Estimated by a model fitted to DFT

{"compound": "HoTe(100)/NbSe2(0001) interface", "method": "ML-predicted r2SCAN+rVV10", "work of separation [J/m2]": 1.08}
{"compound": "MnPd(001)/Ti3InN(110) interface", "method": "ML-predicted r2SCAN+rVV10", "work of separation [J/m2]": 3.86}
{"compound": "rhombohedral CuAlO2(01-12)/BiInO3(100) interface", "method": "ML-predicted r2SCAN+rVV10", "work of separation [J/m2]": 1.59}
{"compound": "Cmcm NiB(010) on Fd-3m Bi2Ru2O7(100)", "method": "ML-predicted r2SCAN+rVV10", "work of separation [J/m2]": 1.2}
{"compound": "Pm-3m Sr3SnO(100) on P63/mmc Co(0001)", "method": "ML-predicted r2SCAN+rVV10", "work of separation [J/m2]": 1.98}
{"compound": "Ni(111) coating on MoO3(100)", "method": "ML-predicted r2SCAN+rVV10", "remark": "this method failed a lab check: a work of adhesion's change between two substrates", "work of separation [J/m2]": 1.21}
{"compound": "Fm-3m GeTe(110) on I41/amd ThCl4(001)", "method": "ML-predicted r2SCAN+rVV10", "work of separation [J/m2]": 0.24}
{"compound": "CuPd(110) on TaSi2(11−21) (C40 structure)", "method": "ML-predicted r2SCAN+rVV10", "remark": "this method has passed no lab check, and failed one on pairs that react", "work of separation [J/m2]": 3.69}
{"compound": "Ti2O3(0001)/FeNi(101) interface", "method": "ML-predicted r2SCAN+rVV10", "work of separation [J/m2]": 2.31}
{"compound": "ZrPtGe(100)/YSb(100) interface", "method": "ML-predicted r2SCAN+rVV10", "work of separation [J/m2]": 1.9}
{"compound": "Ni(001) on GeO2(0001) (quartz structure)", "method": "ML-predicted r2SCAN+rVV10", "remark": "this method failed a lab check: a work of adhesion's change between two substrates", "work of separation [J/m2]": 0.63}
{"compound": "Ir(111)/NiSb(10-11) interface", "method": "ML-predicted r2SCAN+rVV10", "work of separation [J/m2]": 3.18}